ML-r2SCAN gives In0.41Al0.37W0.18Ga0.04O1.77 glass (remark: a learned potential made the glass) a static dielectric constant of 12.6. ML-r2SCAN gives amorphous Hf85Y15 oxide (remark: a learned potential made the glass) a static dielectric constant of 19.2. ML-r2SCAN predicts that Hf0.53Al0.17Si0.17Ba0.13O1.78 glass (remark: a learned potential made the glass) has a static dielectric constant of 13.1. ML-r2SCAN gives H0.38Mg0.27N0.2C0.15 glass (density 2.658 g/cm³) (remark: a learned potential made the glass) a static dielectric constant of 9.7. ML-r2SCAN predicts that Ge0.37Ag0.29In0.19Se0.15 glass (remark: a learned potential made the glass) has a static dielectric constant of 28.4. ML-r2SCAN predicts that amorphous As23Ge7Sb12Se58 (remark: a learned potential made the glass) has a static dielectric constant of 13.3. ML-r2SCAN predicts that amorphous Si76Zr18P6 oxide (remark: a learned potential made the glass) has a static dielectric constant of 5.27. ML-r2SCAN predicts that amorphous Si95B5 oxynitride with 45% N (remark: a learned potential made the glass) has a static dielectric constant of 5.73. ML-r2SCAN gives Zn0.39W0.3Ge0.23In0.08O1.87 glass (remark: a learned potential made the glass) a static dielectric constant of 10.8. ML-r2SCAN predicts that Mg0.54Se0.46 glass (remark: a learned potential made the glass) has a static dielectric constant of 10.9. ML-r2SCAN predicts that Sn0.63Ga0.18Zn0.15In0.04O1.74 glass (remark: a learned potential made the glass) has a static dielectric constant of 14.3. ML-r2SCAN predicts that amorphous Si64Al36 oxynitride with 11% N (remark: a learned potential made the glass) has a static dielectric constant of 5.61. ML-r2SCAN predicts that amorphous Ta65Ti35 oxide (remark: a learned potential made the glass) has a static dielectric constant of 22.1. ML-r2SCAN gives Ta0.61B0.25Ti0.14O2.18 glass (remark: a learned potential made the glass) a static dielectric constant of 15.6. ML-r2SCAN predicts that Ta0.54Hf0.31Ba0.15O2.12 glass (remark: a learned potential made the glass) has a static dielectric constant of 17.2. ML-r2SCAN gives La0.96Zr0.04Ox glass (remark: a learned potential made the glass) a static dielectric constant of 26.7. ML-r2SCAN predicts that amorphous Y51Mo49 oxide (remark: a learned potential made the glass) has a static dielectric constant of 16.3. ML-r2SCAN predicts that amorphous Si63Hf37 oxide (remark: a learned potential made the glass) has a static dielectric constant of 7.18. ML-r2SCAN predicts that amorphous Si–B–Al–O–N (29 at.% Si, 8.5 at.% B, 2.8 at.% Al, 29.3 at.% O and 30.5 at.% N) (remark: a learned potential made the glass) has a static dielectric constant of 5.97. ML-r2SCAN predicts that Se0.36Te0.35Zn0.29 glass (remark: a learned potential made the glass) has a static dielectric constant of 18.6. ML-r2SCAN predicts that Hf0.9W0.1Ox glass (remark: a learned potential made the glass) has a static dielectric constant of 18.0. ML-r2SCAN gives S0.39Te0.34Si0.14Ge0.13 glass (remark: a learned potential made the glass) a static dielectric constant of 10.7. ML-r2SCAN gives Zr0.36Ti0.29Sr0.2La0.15O1.72 glass (remark: a learned potential made the glass) a static dielectric constant of 21.0. ML-r2SCAN predicts that Al0.44Si0.32Hf0.24O1.78 glass (remark: a learned potential made the glass) has a static dielectric constant of 8.7.